The (110) surface of Tl2TcBr2Cl4 (I4/mmm) was studied in ML-r2SCAN+rVV10, where its surface energy equals 0.21 J/m2.
Within ML-r2SCAN+rVV10, tetragonal Ag1 Ga1 S4 Zn2 (I4̄2m, tetragonal) is found to have a predicted band gap of 2.00 eV.
rhombohedral Cl6 Sn1 Ti1 (R3, rhombohedral) was studied in ML-r2SCAN+rVV10, where its bulk modulus equals 16.1 GPa.
Within ML-r²SCAN, monoclinic Cr2 Na2 Pd1 S6 (C2/m, monoclinic) is found to have a mean electron effective mass of 1.54 m_e.